Machine-learning estimates

PdTe2Se4 (space group Cmmm)
functional: ML-r²SCAN+rVV10
E_f: -0.1 eV/atom

stack with a mixed oxide of europium (50%) and niobium (50%) between amorphous SiO2 and amorphous HfO2
functional: ML-r2SCAN meta-GGA
remark: a learned potential made the glass; this method failed a lab check; the HfO2 is largely crystalline
ΔVt: -0.24 V

triclinic Ca2Fe3V(AsO4)6 (space group No. 1)
functional: ML-r²SCAN+U
effective mass of holes: 11 m_0

orthorhombic Ir4ZnSi3 (space group No. 47)
functional: ML-r2SCAN meta-GGA
bulk modulus B_0: 254 GPa

amorphous AlLaSiO<sub>x</sub>N<sub>y</sub> (Al:La:Si = 50:41:9, O:N = 38:62)
functional: ML-r²SCAN+rVV10
remark: a learned potential made the glass
density (d): 4.8 g/cm³

monoclinic K2Bi3F9 (space group No. 8), (31-1) face
functional: ML-r2SCAN meta-GGA
VBM depth below vacuum: 5.5 eV

CuZn on InAlAs2(110)
functional: ML-r²SCAN with HSE06 band edges
remark: this method failed a lab check
φ_Bn: 0.6 eV

monoclinic Mn3Fe3Si2Ni2 (space group No. 12)
functional: ML-r2SCAN meta-GGA
E_f: -0.3 eV/atom

monoclinic GaAlSnF6 (space group No. 8)
functional: ML-r²SCAN+rVV10
bulk modulus B_0: 29 GPa

amorphous Si66Zr21Ga9Nb4 oxide
functional: ML-r²SCAN+rVV10
remark: a learned potential made the glass
modulus of elasticity in tension: 68 GPa

monoclinic V3Al7 (space group No. 12)
functional: ML-r2SCAN meta-GGA
shear modulus: 89 GPa

Nb3Ga2 (space group I4/mmm)
functional: ML-r2SCAN meta-GGA
mean linear CTE at 300 K: 8 ×10⁻⁶ K⁻¹